{"compound": "cubic Gd3AlC", "space_group": "Pm-3m, No. 221", "system": "(211) surface plane", "method": "an ML model of the study of adsorption in HSE06+D4 (starting from r2SCAN's structures)", "CO adsorption energy (HSE06+D4) [eV]": -2.57}
{"compound": "amorphous Si58Dy42 oxide", "method": "ML-DFT (r2SCAN)", "remark": "a learned potential made the glass", "formation energy per atom [eV/atom]": -3.13}